Formula; Symmetry; Method; Curie–Weiss temperature [K]
Sc4FeZr; F-43m, #216; ML-r2SCAN meta-GGA; 171
TiVPtAl; F-43m; ML-r2SCAN meta-GGA; 502